Estimated by a model fitted to DFT

| Formula | Symmetry | System | Functional | Remark | Result |
|---|---|---|---|---|---|
| monoclinic HfO2 | - | Y_Hf–In_Hf pair | estimated HSE06 | shallow levels aren't counted | transition level (0/2-) above Ev 1.13 eV |
| wurtzite AlN | - | Zr_Al–Fe_Al pair | ML-HSE06 | shallow levels aren't counted | donor level (+/0) above Ev 2.61 eV |
| wurtzite GaN | P63mc | Ge on Ga's site next to interstitial Ga | ML-estimated HSE06 | shallow levels aren't counted | transition level (4+/2+) above Ev 1.35 eV |